crystalline NbYC₂–a-HfSiO₄ interface by ML-DFT (r2SCAN) (remark: a learned potential made the glass) => work of adhesion W_ad for rigid separation 2.00 J/m^2
Na₆HCl₅ [#12], (001) slab by ML-DFT (r2SCAN) => ionisation energy 6.06 eV
TiBaGeO₅ [#15] by ML-hybrid DFT (HSE06) => high-frequency dielectric constant 4.10
Pd₃HgFe₇F₂₄ [#1] by ML-hybrid DFT (HSE06) => high-frequency dielectric constant 3.08
CoPd3 [Pm-3m], (111) surface by ML-RPBE => adsorption energy of atomic nitrogen at the GGA-RPBE level 0.46 eV
IrLa₆Te₅ [#12] by ML-DFT (r2SCAN) => plasma energy 1.49 eV
KNpBr6 [R-3m] by ML-hybrid DFT (HSE06) => predicted band gap 1.55 eV
Li4MgZr15N20 [P4/m] by ML-DFT (r2SCAN) => K_0 227 GPa
Bi₂Au₂Sr [#11], (112̄) slab by ML-r2SCAN+rVV10 => surface energy σ 0.62 J/m^2
Ge₃MoSe₆ [#13] by ML-r2SCAN+rVV10 => plasma energy 1.27 eV
Nb₅N₆(0001) [P6₃/mcm] on a FeGa₃(001) [P4₂/mnm] substrate by ML-r2SCAN+rVV10 (remark: this method failed a lab check) => W_sep 2.48 J/m^2
Hg3BeS4 [P31] by ML-r2SCAN+rVV10 (remark: without LO-TO splitting) => highest optical phonon frequency at Γ 511 cm^-1